TaNb3V4O20 (Pm) by ML-r²SCAN+rVV10 → estimated bandgap energy 2.19 eV
In0.5Ga0.5As0.9375Sb0.0625/In0.8125Al0.1875As0.9375P0.0625 heterojunction, (001) orientation, at the in-plane lattice constant of InP by ML-HSE06 + spin-orbit coupling (remark: this method failed a lab check) → VBO (In0.5Ga0.5As0.9375Sb0.0625 − In0.8125Al0.1875As0.9375P0.0625) 0.13 eV